Q: What does ML-r2SCAN+rVV10 with HSE06 band edges give for P-4m2 AlInAs2(100) [zincblende (110)]/Fm-3m MgO(100)?
A: The valence band discontinuity ΔEv (positive if higher in AlInAs2) is 2.7 eV.

Task: estimate the ML-r2SCAN+rVV10 with HSE06 band edges result for Pa-3 MgSe2(110)/Ia-3 Sc2O3(110).
Answer: valence band discontinuity ΔEv (positive if higher in MgSe2) 2.2 eV